Y3Si5 on 4H-SiC(000-1); ML-r²SCAN; specific interfacial energy 1.61 J/m²
ScGa/germanium(001) interface; ML-r²SCAN; specific interfacial energy -0.26 J/m²
osmium dioxide/silicon(001) interface, with Sb segregation; ML-r²SCAN; specific interfacial energy -3.09 J/m²
YRh2/SiGe(110) interface; ML-r²SCAN; specific interfacial energy -0.38 J/m²
YZn12 on SiGe(001); ML-r²SCAN; specific interfacial energy 0.84 J/m²
molybdenum/aluminum phosphide (001) interface; ML-r²SCAN; specific interfacial energy 1.38 J/m²
InBi on β-Ga2O3(010); ML-r²SCAN; specific interfacial energy 1.27 J/m²
MgPd/zinc sulfide (001) interface; ML-r²SCAN; specific interfacial energy 0.29 J/m²
Mg on diamond(001); ML-r²SCAN; specific interfacial energy 3.50 J/m²
Rh2Sn/diamond(110) interface; ML-r²SCAN; specific interfacial energy 4.29 J/m²
ruthenium dioxide/aluminum antimonide (001) interface; ML-r²SCAN; specific interfacial energy -4.74 J/m²
molybdenum sesquisulfide/gallium nitride (10-10) interface; ML-r²SCAN; specific interfacial energy 1.56 J/m²
BaGe6 on ZnS(110); ML-r²SCAN; specific interfacial energy -0.46 J/m²
ZrNi2Ga/AlGaAs2(110) interface; ML-r²SCAN; specific interfacial energy 0.55 J/m²
ZrPd3/diamond(110) interface; ML-r²SCAN; specific interfacial energy 4.57 J/m²
ZrNi2Si2/aluminum arsenide (110) interface; ML-r²SCAN; specific interfacial energy 1.29 J/m²
Sn on CdSe(10-10); ML-r²SCAN; specific interfacial energy 0.32 J/m²
dititanium nitride/AlGaN2(0001) interface; ML-r²SCAN; specific interfacial energy -0.16 J/m²
YAu/In2AsP(001) interface; ML-r²SCAN; specific interfacial energy -0.69 J/m²
cobalt/O-terminated diamond(001) interface; ML-r²SCAN; specific interfacial energy -0.14 J/m²
diiron silicide/silicon(001) interface, with Pd segregation; ML-r²SCAN; specific interfacial energy 1.80 J/m²
Nb2AlC/silicon(111) interface, with Ba segregation; ML-r²SCAN; specific interfacial energy 0.40 J/m²
magnesium/zinc selenide (001) interface; ML-r²SCAN; specific interfacial energy -1.06 J/m²
hafnium/aluminum nitride (000-1) interface; ML-r²SCAN; specific interfacial energy 0.27 J/m²